Formula  Symmetry  System  Functional  Remark  Result
MoFeGa2ScN5  P1  -  ML-HSE06 hybrid DFT  -  predicted band gap 0.94 eV
ordered W0.5Mo0.5Se2  P-6m2  Ni at the W position  ML-HSE06 hybrid DFT  further charges may be stable  transition level above valence band (0/-1) 0.73 eV
Sr4Tl3SbAu5  P4mm  -  ML-r2SCAN meta-GGA  -  plasma frequency 3.54 eV
Mn2Ir21B6  Fm-3m  -  ML-r2SCAN meta-GGA  -  mean linear thermal expansion at 300 K 7.5 ppm/K